Surrogate-model predictions

compound & functional & remark & W$_{sep}$ [J m-2] \\
\hline
Pm-3m CoAl(111) on Cmcm AgCuS(100) & ML-r²SCAN+rVV10 & this method failed a lab check: work of separation & 2.7 \\
Fd-3m Ge(110) on Pnma YScO3(001) & ML-r²SCAN+rVV10 & - & 1.5 \\
Cmcm Nb$_{2}$B$_{3}$ (010)/Pm$\bar{3}$m YPt$_{3}$ (100) & ML-r²SCAN+rVV10 & - & 5 \\
Pm$\bar{3}$m YMg (100)/Fm$\bar{3}$m ZrN (100) & ML-r²SCAN+rVV10 & - & 2.1 \\
P6$_{3}$22 Ni$_{3}$N (0001)/P$\bar{3}$m1 Ag$_{2}$BaS$_{2}$ (0001) & ML-r²SCAN+rVV10 & this method failed a lab check: work of separation & 1.6 \\
Pm-3m TmAu(100) on I4/mmm SrGa4(103) & ML-r²SCAN+rVV10 & - & 2.2 \\
CoAl (110) in contact with Mo-terminated MoB$_{2}$ (0001) & ML-r²SCAN+rVV10 & this method has passed no lab check, and failed one on pairs that react & 4.6 \\
P6$_{3}$/mmc Lu (0001)/R$\bar{3}$m Ti$_{8}$C$_{5}$ (01$\bar{1}$5) & ML-r²SCAN+rVV10 & - & 3.3 \\
V(110) on MoSi-ended Mo3Si(001) (A15 structure) & ML-r²SCAN+rVV10 & this method has passed no lab check, and failed one on pairs that react & 5 \\
R$\bar{3}$c NdAlO$_{3}$ (10$\bar{1}$4)/P2/c ScNbO$_{4}$ (110) & ML-r²SCAN+rVV10 & - & 2.1 \\
P63/mmc AuSn(10-11) on Fm-3m ZrN(100) & ML-r²SCAN+rVV10 & - & 1.7 \\
I4$_{1}$md NbAs (103)/Pm$\bar{3}$m TmMg (110) & ML-r²SCAN+rVV10 & - & 2.7 \\
Fm$\bar{3}$m BaF$_{2}$ (110)/C2/m CuNbO$_{3}$ (110) & ML-r²SCAN+rVV10 & - & 1 \\
Pm$\bar{3}$m YAg (100)/P6$_{3}$/mmc Na$_{3}$As (0001) & ML-r²SCAN+rVV10 & this method failed a lab check: work of separation & 0.9 \\
P21/m TaSe3(001) on Pa-3 MgTe2(110) & ML-r²SCAN+rVV10 & this method failed a lab check: work of separation & 0.4 \\
Pm$\bar{3}$m TmMg (110)/I4/mcm Hf$_{2}$Si (101) & ML-r²SCAN+rVV10 & - & 2.7 \\